Neural-network predictions for possibly hypothetical materials

- β-Al1.5In0.25Ga0.25O3/β-Al0.75In0.5Ga0.75O3 heterojunction on a (−201) β-Al1.25Ga0.75O3 substrate: an ML model of a dielectric-dependent hybrid + spin-orbit coupling (remark: this method failed a lab check) valence band offset ΔEv (positive if lower in β-Al0.75In0.5Ga0.75O3) -0.51 eV
- β-AlGaO3/β-(Al0.375Ga0.625)2O3 heterojunction on a (001) β-Al1.5In0.5O3 substrate: an ML model of a dielectric-dependent hybrid + spin-orbit coupling (remark: this method failed a lab check) valence band offset ΔEv (positive if lower in β-Al0.75Ga1.25O3) -0.06 eV
- β-(In0.125Ga0.875)2O3/β-Al0.75In0.5Ga0.75O3 heterojunction on a (010) β-Al0.75In0.5Ga0.75O3 substrate: an ML model of a dielectric-dependent hybrid + spin-orbit coupling (remark: this method failed a lab check) valence band offset ΔEv (positive if lower in β-Al0.75In0.5Ga0.75O3) -0.04 eV
- RbSbO3/La0.5Bi0.5Sc0.5In0.5O3 heterojunction on a (001) BaTi0.25Ge0.75O3 substrate: an ML model of a dielectric-dependent hybrid + spin-orbit coupling (remark: this method failed a lab check) valence band offset ΔEv (positive if lower in La0.5Bi0.5Sc0.5In0.5O3) -1.24 eV
- Ba0.5Sr0.5Zr0.25Sn0.75O3/Ba0.5Ca0.5Sn0.75Ti0.25O3 heterojunction on a (001) PrScO3 substrate: an ML model of a dielectric-dependent hybrid + spin-orbit coupling (remark: this method failed a lab check) valence band offset ΔEv (positive if lower in Ba0.5Ca0.5Sn0.75Ti0.25O3) -0.16 eV
- Ba0.5Ca0.5SnO3/Y0.5Bi0.5Sc0.75Lu0.25O3 heterojunction on a (001) KNbO3 substrate: an ML model of a dielectric-dependent hybrid + spin-orbit coupling (remark: this method failed a lab check) valence band offset ΔEv (positive if lower in Y0.5Bi0.5Sc0.75Lu0.25O3) -1.84 eV
- CaHf0.5Ti0.5O3/potassium niobate heterojunction on a (001) LaScO3 substrate: an ML model of a dielectric-dependent hybrid + spin-orbit coupling (remark: this method failed a lab check) valence band offset ΔEv (positive if lower in KNbO3) -0.38 eV
- NaNbO3/Sr0.5Ca0.5Sn0.75Ge0.25O3 on Ba0.5Sr0.5Sn0.25Ge0.75O3(001): an ML model of a dielectric-dependent hybrid + spin-orbit coupling (remark: this method failed a lab check) valence band offset ΔEv (positive if lower in Sr0.5Ca0.5Sn0.75Ge0.25O3) 0.51 eV
- strontium titanate/silver niobate heterojunction on a (001) BaZrO3 substrate: an ML model of a dielectric-dependent hybrid + spin-orbit coupling (remark: this method failed a lab check) valence band offset ΔEv (positive if lower in AgNbO3) -0.23 eV
- Sr0.5Pb0.5Sn0.75Ti0.25O3/Ba0.5Sr0.5Hf0.25Ti0.75O3 heterojunction on a (001) La0.5Bi0.5In0.5Lu0.5O3 substrate: an ML model of a dielectric-dependent hybrid + spin-orbit coupling (remark: this method failed a lab check) valence band offset ΔEv (positive if lower in Ba0.5Sr0.5Hf0.25Ti0.75O3) 0.31 eV
- β-Al0.5In0.25Ga1.25O3/β-(Al0.25Ga0.75)2O3 heterojunction on a (001) β-Al0.75Ga1.25O3 substrate: an ML model of a dielectric-dependent hybrid + spin-orbit coupling (remark: this method failed a lab check) valence band offset ΔEv (positive if lower in β-Al0.5Ga1.5O3) 0.09 eV
- β-AlGaO3/β-In0.5Ga1.5O3 on β-AlIn0.25Ga0.75O3(−201): an ML model of a dielectric-dependent hybrid + spin-orbit coupling (remark: this method failed a lab check) valence band offset ΔEv (positive if lower in β-In0.5Ga1.5O3) -0.52 eV